Estimated by a model fitted to DFT

[estimated r2SCAN+rVV10] Gd₃NbO₇ (010) on a SrTe (100) substrate: work of interfacial separation = 0.5 J m⁻²
[estimated r2SCAN+rVV10] Co₂MnSi (111) on a Ca₂AsI (0001) substrate (remark: this method failed a lab check: work of separation): work of interfacial separation = 0.7 J m⁻²
[estimated r2SCAN+rVV10] Rh (111) on top of MoB (112) (remark: this method has passed no lab check, and failed one on pairs that react): work of separation (WoS) = 4.7 J m⁻²
[estimated r2SCAN+rVV10] Co₂Si (001) on a ZnSnF₆ (011̄2) substrate (remark: this method failed a lab check: work of separation): work of interfacial separation = 0.7 J m⁻²